At the ML-r2SCAN+rVV10 with HSE06 band edges level, monolayer MoS2 on graphite (remark: this method failed a lab check) shows a Schottky barrier to the conduction band of 0.37 eV.
At the ML-r2SCAN+U level, CsCeF4 (Pnma) (remark: without LO-TO splitting) shows a maximum zone-center phonon frequency (no LO-TO splitting) of 417 cm^-1.
At the ML-PBE0 level, Pt on the Sr site (Pt$_{\mathrm{Sr}}$) in SrCN$_2$ (Pnma, no. 62) (remark: further charges may be stable) shows an E(+/0) - E$_{VBM}$ of 1.09 eV.
At the ML-r2SCAN+rVV10 level, NaGe3N4 (Pca21) shows an elastic shear modulus of 75 GPa.